{"formula": "Nb4HfO12", "sg": "R-3, no. 148", "xc": "ML-HSE06", "predicted band gap [eV]": 4.58}
{"formula": "Rh4Pd3CuSc4(110) slab", "sg": "Imma, no. 74", "xc": "ML-r2SCAN", "surface energy [J/m2]": 1.82}
{"formula": "CaCO3", "sg": "R-3c, no. 167", "case": "at 300 K", "xc": "ML-r2SCAN", "isotopically pure lattice thermal conductivity [W/(m K)]": 2.83}
{"formula": "In4Al6Si3Ge2Te5", "sg": "C2/m, no. 12", "xc": "ML-r2SCAN+rVV10", "remark": "without LO-TO splitting", "highest zone-center phonon frequency [cm-1]": 470}
{"formula": "ZrCa2SiO6", "sg": "P-1, no. 2", "xc": "ML-r2SCAN", "static dielectric constant": 17.9}
{"formula": "W(110) on TiSi2(111) (C49 structure)", "xc": "ML-r2SCAN+rVV10", "remark": "this method failed a lab check", "work of separation [J/m²]": 4.32}
{"formula": "Mo2Zr2K4O13(2-10) slab", "sg": "P-1, no. 2", "xc": "ML-r2SCAN+rVV10", "ionization energy [eV]": 5.27}
{"formula": "Y4In5", "sg": "P63/mcm, no. 193", "case": "neutral vacancy on the Y sublattice, Y-rich", "xc": "ML-r2SCAN", "formation energy [eV]": 1.95}
{"formula": "film of Ni(111) on Li2CO3(001) (zabuyelite structure)", "xc": "ML-r2SCAN+rVV10 with HSE06 band edges", "electron barrier [eV]": 4.10}
{"formula": "Ge4Se3S", "sg": "R3m", "xc": "ML-r2SCAN+rVV10", "shear modulus [GPa]": 23.3}
{"formula": "a-La0.9Al0.1O1.5/1L-WSe2", "xc": "ML-r2SCAN with hybrid band edges", "remark": "a learned potential made the glass; this method failed a lab check", "electron barrier [eV]": 3.10}
{"formula": "AgIn4As3", "sg": "P-3m1", "xc": "ML-r2SCAN+rVV10", "shear modulus [GPa]": 18.0}
{"formula": "amorphous Si65Mo35 oxide", "xc": "ML-r2SCAN+rVV10", "remark": "a learned potential made the glass", "Young's modulus [GPa]": 50.4}
{"formula": "ZrZn2/Si(111)", "xc": "ML-r2SCAN", "interface energy [J/m²]": 0.25}
{"formula": "Ir6Pt2B8IBr2", "sg": "P-1", "case": "(001) surface", "xc": "an ML model of the study of adsorption in HSE06+D4 (starting from r2SCAN's structures)", "adsorption energy of S by HSE06+D4 [eV]": -0.07}
{"formula": "HfN(100) (Fm-3m)/TiW(110) (Fd-3m) [bcc (110)] junction", "xc": "ML-r2SCAN+rVV10", "remark": "this method failed a lab check", "work of separation [J/m²]": 3.30}
{"formula": "Ca2Sr2As2O", "sg": "P-3m1, no. 164", "xc": "ML-QSGW", "predicted band gap [eV]": 2.90}
{"formula": "largely disordered Pb3Ru on amorphous HfO2 with 4.5 O/nm² between them", "xc": "ML-r2SCAN", "remark": "a learned potential made the glass; this method failed a lab check", "effective work function [eV]": 4.70}
{"formula": "YPt3/GaSb(110)", "xc": "ML-r2SCAN", "interface energy [J/m²]": 0.07}
{"formula": "Al2LuGd9O18", "sg": "R-3, no. 148", "xc": "ML-HSE06", "electronic permittivity": 3.73}
{"formula": "glassy As0.09Se0.91", "xc": "ML-r2SCAN+D3", "remark": "a learned potential made the glass", "formation energy [eV/atom]": 0.07}
{"formula": "ZnSrO2", "sg": "P21/m, no. 11", "xc": "ML-r2SCAN", "remark": "without LO-TO splitting", "highest zone-center phonon frequency [cm-1]": 619}
{"formula": "C(110) (Fd-3m)/BaTiO3(100) (P4mm) junction", "xc": "ML-r2SCAN+rVV10", "remark": "this method failed a lab check", "work of separation [J/m²]": 1.80}
{"formula": "amorphous La62Ti27Y11 oxide", "xc": "ML-r2SCAN", "remark": "a learned potential made the glass", "static dielectric constant": 23.9}
{"formula": "(Nd,Hg)Ox-inserted amorphous SiO2/HfO2 (inserted cations: 75% Nd, 25% Hg)", "xc": "ML-r2SCAN", "remark": "a learned potential made the glass; this method failed a lab check; the HfO2 is largely crystalline", "threshold shift [V]": -0.759}
{"formula": "AmFr5O6(100) slab", "sg": "C2/m, no. 12", "xc": "ML-r2SCAN", "ionization energy [eV]": 2.20}
{"formula": "amorphous Ga39Sb23S38", "xc": "ML-HSE06", "remark": "a learned potential made the glass", "predicted gap without tail states [eV]": 1.94}
{"formula": "Ti solute in Cu at 500 K", "xc": "ML-r2SCAN", "free energy of segregation to grain boundaries [eV]": -0.45}
{"formula": "PbF2(111) (Fm-3m) on LiNbO2(0001) (P63/mmc)", "xc": "ML-r2SCAN+rVV10 with HSE06 band edges", "valence offset (film less substrate) [eV]": -4.47}
{"formula": "Mg3Rh2Al", "sg": "P-62m", "xc": "ML-r2SCAN", "plasma frequency [eV]": 4.80}
{"formula": "CuPdC4N4(023) slab", "sg": "Cmcm, no. 63", "xc": "an ML model of the study of adsorption in HSE06 (starting from r2SCAN+rVV10's structures)", "adsorption energy of CO by HSE06 [eV]": -0.14}
{"formula": "glassy Al0.52Sr0.38P0.1O1.41", "xc": "ML-r2SCAN+rVV10", "remark": "a learned potential made the glass", "formation energy [eV/atom]": -3.22}